ML-r2SCAN+rVV10 predicts that Cs3 Cu1 S2 (space group C2/c, monoclinic) has an estimated bandgap of 2.07 eV. ML-r2SCAN gives Am2 Ca1 Cs2 Ge4 O14 (space group Cmmm, orthorhombic) an estimated bandgap of 0.52 eV. ML-r2SCAN predicts that Sr3TbWN5 (space group P21/c) (remark: 4f levels left out) has an estimated bandgap of 2.01 eV. ML-r2SCAN predicts that La6YAg2 (space group F4132) has an estimated bandgap of 0.00 eV. ML-PBEsol predicts that ordered Hf0.5Zr0.5Re (space group Fm-3m, cubic) has an estimated bandgap of 0.00 eV. ML-r2SCAN+rVV10 gives Al1 Cu1 Sc2 Si1 Te8 V1 (space group Pc, monoclinic) an estimated bandgap of 0.21 eV. ML-r2SCAN predicts that C3A (Ca3Al2O6) (space group P1, triclinic) has an estimated bandgap of 4.22 eV. ML-r2SCAN predicts that Ca1 Ga1 N4 Si1 Ti4 V1 (space group P1, triclinic) has an estimated bandgap of 0.00 eV.